However they are worded, all statements below give machine-learned estimates of the named method's results, not calculations or measurements. Some random noise has been added.

Note that the estimated DFT-HSE06 E_b for neutral defects (energy released on pairing) for P on O's site next to Sn on Zr's site in ZrSiO4 (I41/amd) is 0.5 eV.
Method: estimated DFT-HSE06; property: sequential binding energy (energy with which the preformed neutral cluster holds one further neutral interstitial); structure: one copper atom in an interstitial position held at the In3V cluster in diamond cubic Si (Fd$\bar{3}$m); value: 1.4 eV.
The relaxed film-substrate work of separation that estimated DFT-r2SCAN assigns to O-terminated delafossite-structured PtCoO$_2$(0001) covered first with an amount of oxygen equivalent to 0.86 ML and then with Au(111) (remark: not checked against measurements) is 0.04 J/m2.
For a S substitutional on P paired with an interstitial Ag atom (S_P–Agᵢ) in gallium(III) phosphide, estimated DFT-HSE06 gives the binding energy (positive if they attract) (between neutral defects) as 0.3 eV.
If you need the Eb (neutral defects, energy cost of separating the pair) for an antimony–tungsten defect pair (Sb_O–W_Al) in rhombohedral lanthanum aluminate, estimated DFT-HSE06 gives about 0.4 eV.
The sequential binding energy (energy with which the preformed neutral cluster holds one further neutral interstitial) for an extra lithium atom between lattice sites bound to a dopant-vacancy complex of composition B4V in Si-I, according to estimated DFT-HSE06, is 1.9 eV.
Estimated DFT-HSE06 predicts the E_bind (neutral defects, positive means attraction) for F on O's site next to interstitial Ti in HfSiO4 (I41/amd) to be about -0.67 eV.
The estimated DFT-HSE06 number for the E<sub>b</sub> for neutral pair from neutral constituents (> 0 is attractive) of Na on Si's site next to interstitial O in zinc-blende SiGe (F-43m, an ordered alloy) is about 1.56 eV.
Estimated DFT-HSE06 | the complex formed by a substitutional nitrogen impurity at the oxygen site and the vanadium interstitial in bixbyite indium oxide (Ia-3) | binding energy (positive if they attract) (between neutral defects) | 3.19 eV
The estimated DFT-r2SCAN data give the best-site segregation energy (interface minus semiconductor interior) for the Ga_Ge substitutional defect at the interface of VB (relaxed from COD 2107291) on Ge(100) (remark: an idealized interface) as -0.5 eV.
If estimated DFT-HSE06 is used for a tungsten–hafnium defect pair (W_i–Hf_i) in diamond-cubic Ge (Fd-3m), the resulting binding energy for neutral pair from neutral constituents (positive if bound) is 1.96 eV.
According to estimated DFT-HSE06, the trapping energy (energy released when the neutral cluster binds one more neutral interstitial) for an extra hydrogen atom between lattice sites attached to the vacancy-centred Ga4V cluster in diamond cubic silicon (Fd-3m, No. 227) equals 2.2 eV.
Based on estimated DFT-HSE06, the E_b (neutral pair from neutral constituents, energy released on pairing) for an As–O defect pair (As_O–O_i) in rutile (TiO2) is estimated at 2.9 eV.
Entry for the Li-La pair (LiGe–LaSi) in zinc-blende Si0.5Ge0.5 (ordered alloy): estimated DFT-HSE06 E_bind (isolated defects minus complex) for neutral pair from neutral constituents = about 3.1 eV.
The solute segregation energy (energy with the dopant at its preferred interface site less that with it in the semiconductor) that estimated DFT-r2SCAN assigns to the Hf$_2$Ga (relaxed from COD 1524524)/SiGe(100) interface with one niobium atom in an interstitial position (remark: an idealized interface) is about -2.6 eV.
Next is Sn on Ge's site next to interstitial Au in diamond-cubic Ge (Fd-3m), where estimated DFT-HSE06 puts the binding energy of the complex (positive = bound) for neutral defects at about 0.0 eV.
